Estimated by a model fitted to DFT

Task: estimate the estimated hybrid DFT (HSE06) result for a defect pair of a boron-for-aluminum substitution and chromium in an interstitial position in AlN (remark: shallow levels aren't counted).
Answer: transition level above valence band (+3/+2) 0.68 eV

Q: What does surrogate DFT (r2SCAN) give for palladium hopping between interstitial positions in polar orthorhombic HfO2 (q=+4)?
A: The migration barrier is 3.05 eV.